Neural-network predictions for materials that may not exist (not simulated directly):

| Crystal | Symmetry | Method | Remark | Result |
|---|---|---|---|---|
| monoclinic BaSr₂SnSeS₃ | Cm | ML-r²SCAN+rVV10 | - | B0 43.2 GPa |
| orthorhombic Sc₂MoC₃(010) surface | Pbam | ML-r²SCAN | - | WF 3.67 eV |
| triclinic Sc₂TeS₅ | P1̄ | ML-r²SCAN+rVV10 | - | estimated band gap Eg 1.16 eV |
| triclinic Li₂GaSn₂H₃O₈ | P1̄ | ML-r²SCAN+rVV10 | - | electron effective mass m* 0.42 m_e |
| Pca21 Bi2MoO6(100) on C2/m As2Te3(100) | - | ML-r²SCAN+rVV10 with HSE06 band edges | - | valence-band edge of Bi₂MoO₆ above that of As₂Te₃ -2.41 eV |
| trigonal Fe₂AlSi₂(0001) surface | P3̄m1 | ML-r²SCAN | - | WF 5.00 eV |
| junction between In₀.₅Al₀.₁₂₅Ga₀.₃₇₅P and Ga₀.₁₈₇₅Al₀.₈₁₂₅As, strained to Si₀.₅Ge₀.₅ (001) | - | ML-HSE06 + spin-orbit coupling | this method failed a lab check | conduction-band edge of Al₀.₈₁₂₅Ga₀.₁₈₇₅As above that of In₀.₅Al₀.₁₂₅Ga₀.₃₇₅P -0.06 eV |
| monoclinic MnSn₂O₃ | C2/c | ML-r²SCAN | - | ε(0) 16.2 |
| monolayer GaSe on TiC(100) | - | ML-r²SCAN+rVV10 with HSE06 band edges | this method failed a lab check | Schottky barrier Φn 1.04 eV |
| monoclinic InAg(SeO₄)₂ | C2/m | ML-HSE | - | ε(0) 8.6 |
| trigonal Nb₂CSe₂ | P3̄c1 | ML-r²SCAN+rVV10 | - | estimated band gap Eg 0.00 eV |
| triclinic SrGe₂O₅ | P1̄ | ML-r²SCAN | - | electronic contribution to the dielectric constant from r2SCAN 3.56 |
| 1L BiOBr/ZrSiTe interface | - | ML-r²SCAN+rVV10 | - | unrelaxed work of separation W_sep 0.21 J/m2 |
| amorphous Y80Al13Zr7 oxide | - | ML-r²SCAN+rVV10 | a learned potential made the glass | formation energy -3.74 eV atom⁻¹ |
| hexagonal ZnSc₂Ga₂O₇ | P6₃mc | ML-r²SCAN | - | estimated band gap Eg 3.03 eV |
| amorphous Ge31Te23Se46 | - | an ML model of a learned potential | - | density 4.49 g/cm³ |